{"formula": "Cd2ZnS3", "sg": "Cc", "case": "(010) surface, from the bulk band edges", "xc": "ML-r²SCAN+rVV10", "IP [eV]": 6.28}
{"formula": "(101)-oriented K₂NaAlAs₂ surface", "sg": "Ibam, orthorhombic", "case": "from the bulk band edges", "xc": "ML-r²SCAN+rVV10", "IP [eV]": 3.44}